A fitted model's guesses (not simulated directly)

Formula  Symmetry  Functional  Bulk modulus [GPa]
Rh8H20Cu4N2O18P4  P-1  ML-r2SCAN+rVV10  67